Calculated results with some random noise added

α-Al2O3, 1NN complex of Zn on the Al sublattice with the Si_Al substitutional defect by approximate HSE06 -> charge-neutral pair binding energy 6.65 eV